These calculated values have been blurred a little, so none is exact.

Within approximate hybrid DFT (HSE06), the migration energy (E_m) for three-dimensional transport for hydrogen diffusing interstitially in zinc-blende BAs (F-43m, No. 216, 1- charge state) comes to 0.73 eV.
The approximate DFT (r2SCAN) functional places the barrier to migration along the (0 0 1) plane for sulfur diffusing interstitially in ordered zinc-blende GaInAs2 (P-4m2, No. 115, neutral charge state) at 1.4 eV.
Within approximate hybrid DFT (HSE06), the migration energy (E_m) for three-dimensional transport for zirconium diffusing interstitially in 3C-SiC (F-43m, No. 216, 2+ charge state) (remark: If the spin changes on the way, to 2 unpaired electrons, the barrier in r2SCAN could be as low as 1.84 eV) comes to about 1.3 eV.
The approximate hybrid DFT (HSE06) number for the E_mig along [0 0 1] of potassium diffusing interstitially in rutile GeO2 (P42/mnm, No. 136, 1+ charge state) is 0.3 eV.
The entry for cobalt diffusing interstitially in garnet Al5Y3O12 (Ia-3d, No. 230, neutral charge state, unpaired electrons: 1) records the approximate DFT (r2SCAN) migration energy (E_m) for three-dimensional transport as 0.27 eV.
Entry for vacancy-mediated molybdenum diffusion on the tantalum sublattice in WC-type TaN (P-6m2, No. 187): approximate DFT (r2SCAN) barrier to migration along the (0 0 1) plane = about 4.01 eV.
What does approximate hybrid DFT (HSE06) give for the barrier to migration along the (0 0 1) plane of helium diffusing interstitially in hexagonal La2O3 (P-3m1, No. 164, neutral charge state) (remark: The lowest form's or the saddle's largest moves, in the smaller cell and then in HSE06, add up to over 0.8 Å, so HSE06's value is less sure)? 1.6 eV.
The approximate DFT (r2SCAN) number for the migration energy (E_m) for three-dimensional transport of In migration by the interstitial mechanism in GaP (F-43m, zinc-blende, charge +1) is about 1.4 eV.
What does approximate DFT (r2SCAN) give for the migration energy (E_m) for three-dimensional transport of manganese diffusing interstitially in rhombohedral TaLiO3 (R3c, No. 161, 2+ charge state, unpaired electrons: 5)? about 2.7 eV.
Turning to helium diffusing interstitially in fcc Rh (Fm-3m, No. 225), the approximate DFT (r2SCAN) migration energy (E_m) for three-dimensional transport amounts to about 0.3 eV.
For the E_mig along [0 0 1] of chlorine diffusing interstitially in rutile GeO2 (P42/mnm, No. 136, 1- charge state) (remark: In r2SCAN a form with the displaced host atom further from the guest, or the host further rearranged, lies up to 0.3 eV below the lowest compact form), approximate DFT (r2SCAN) yields about 0.39 eV.
